All results below come from a machine-learned surrogate that estimates what the named method would give; none is a calculation or measurement. Some random noise has been added.

Method: ML-estimated HSE06; property: defect-pair binding energy (all species neutral, positive for attraction); structure: Pt on the Si sublattice adjacent to Cu on a host lattice site in silicon; value: about 0.9 eV.
With the ML-estimated HSE06 functional, the stepwise interstitial binding energy for the Ag interstitial bound to the vacancy-dopant cluster Sn3V in Ge (Fd-3m) (remark: all defects neutral) works out to 2.3 eV.
With exchange and correlation described by ML-estimated HSE06, the pair binding energy (energy of the isolated neutral defects minus that of the neutral pair) for a pair of adjacent defects in Si (Fd-3m) comprising the vanadium-on-Si substitution and the vanadium interstitial is 1.8 eV.
According to ML-estimated HSE06, the cluster binding energy (isolated neutral vacancy and dopants minus the neutral cluster) for a vacant site bordered by two Zn and one Ga in substitutional positions in Si equals about 4.9 eV.
If ML-estimated HSE06 is used for a dopant-vacancy complex of composition C2BV in silicon, the resulting total complex binding energy (summed formation energies of the neutral constituents minus that of the neutral cluster) is 1.5 eV.
Property: binding energy (drop in energy from two distant neutral defects to one neutral pair); system: Mg occupying one Si site and Ni at an interstitial site side by side in Si; ML-estimated HSE06 value: 1.52 eV.
In the ML-estimated HSE06 description of the 1NN complex of the Mn_Ge substitutional defect with a vacant Si site in SiGe, the complex binding energy (sum of the two neutral formation energies minus that of the neutral pair) is 1.9 eV.
The pair binding strength (energy by which the neutral pair lies below its separate neutral constituents) obtained with ML-estimated HSE06 for a single vacancy next to Cr at a site normally held by Si in silicon is 2.34 eV.
For one Ta atom in place of a host Ge atom immediately neighbouring the N interstitial in germanium, the binding energy (cost of moving the two defects far apart, all species neutral) expected from ML-estimated HSE06 is 2.9 eV.
According to ML-estimated HSE06, the total vacancy-dopant binding energy for the vacancy-centred SeSb2V cluster in germanium (remark: all defects neutral) equals 5.2 eV.
The short answer is that the ML-estimated HSE06 neutral-interstitial binding energy for the defect in silicon made by adding an interstitial Mo atom to the dopant-decorated vacancy TeV is 2.86 eV.
Within ML-estimated HSE06, the binding energy (drop in energy from two distant neutral defects to one neutral pair) for the nearest-neighbour configuration of the Se_Si substitutional defect and an extra Cr atom between lattice sites in silicon comes to 0.8 eV.
Entry for one Hf atom in an interstitial position next to a substitutional Fe atom in silicon: ML-estimated HSE06 pair binding strength (energy by which the neutral pair lies below its separate neutral constituents) = about 2.6 eV.
Method: ML-estimated HSE06; property: overall binding energy; structure: a complex of one vacancy and one Mg and three C on adjoining lattice sites in germanium (remark: all defects neutral); value: 2.9 eV.
As for a vacancy whose nearest neighbours include one Ge and three In in Si, the overall cluster binding energy (all species neutral, positive when more stable than the fully separated parts) with ML-estimated HSE06 comes out at 5.9 eV.
Question: For a vacancy with one As and three Se on neighbouring lattice sites in germanium (remark: all defects neutral), what is the total binding energy in ML-estimated HSE06? Answer: about 7.9 eV.
As for substitutional Mo in the first coordination shell of a substitutional Co atom in germanium, the pair dissociation energy (energy needed to split the neutral pair into isolated neutral defects) with ML-estimated HSE06 comes out at 0.96 eV.
